Approximate values from a learned model for materials that may not exist (not simulated directly)

## Ra2RuH6 in Fm-3m
ML-r2SCAN+rVV10 results
K/G: 2.11

## triclinic C12H32I2MgN4O6 in P-1
ML-r2SCAN+rVV10 results
K/G: 2.27

## La4YbLuSi2O14 in P-6m2
ML-DFT (r2SCAN) results
K/G: 2.62

## tetragonal Ni-Cu-In compound Ni4Cu3In in P4/mmm
ML-DFT (r2SCAN) results
K/G: 2.95

## rhombohedral rubidium lanthanum sulfide RbLaS2 in R-3m
ML-DFT (r2SCAN) results
K/G: 1.72

## Mn3AlAs3 in P-4n2
ML-r2SCAN+rVV10 results
K/G: 2.11

## tetragonal Rh-Co-Pd compound Rh3CoPd2 in P4/mmm
ML-DFT (r2SCAN) results
K/G: 2.33

## CsCl-type rubidium fluoride
ML-DFT (r2SCAN) results
K/G: 1.99

## tetragonal CaNiGe2Sn in I4mm
ML-DFT (r2SCAN) results
K/G: 2.91

## hexagonal holmium vanadium aluminum silicide Ho3V3Al2Si in P-62m
ML-DFT (r2SCAN) results
K/G: 1.58

## Al15Zn3IrPt3Se2 in Pmm2
ML-DFT (r2SCAN) results
K/G: 2.11

## trigonal barium titanium zinc nitride Ba4Ti4ZnN4 in P-31m
ML-DFT (r2SCAN) results
K/G: 2.17

## AgGaTeSe in I212121
ML-r2SCAN+rVV10 results
K/G: 3.42

## tetragonal Ru-Ni-Rh compound Ru2NiRh5 in I4/mmm
ML-DFT (r2SCAN) results
K/G: 1.77

## Li2Ca2AsC21 in P3m1
ML-DFT (r2SCAN) results
K/G: 1.48

## tetragonal Ti2Mg2Tb2Ba2O11 in P4/mmm
ML-DFT (r2SCAN) results
K/G: 1.62

## monoclinic potassium aluminum sulfide K3Al7S12 in P21
ML-DFT (r2SCAN) results
K/G: 1.61

## orthorhombic barium calcium tantalum oxide BaCaTa2O7 in Immm
ML-DFT (r2SCAN) results
K/G: 1.75

## tetragonal lanthanum magnesium phosphide La2MgP2 in P4/mbm
ML-r2SCAN+rVV10 results
K/G: 1.50

## triclinic NiFe7Hf2As6O29 in P-1
ML-r2SCAN+U results
K/G: 2.40

## trigonal Co3PaB4O12 in P-31c
ML-r2SCAN+U results
K/G: 2.66

## Gd4In8SiPd3Au2 in F-43m
ML-DFT (r2SCAN) results
K/G: 2.49

## monoclinic NiZrTe2O7 in P21/c
ML-DFT (r2SCAN) results
K/G: 1.51

## Rh3Sn in P63/mmc
ML-DFT (r2SCAN) results
K/G: 2.88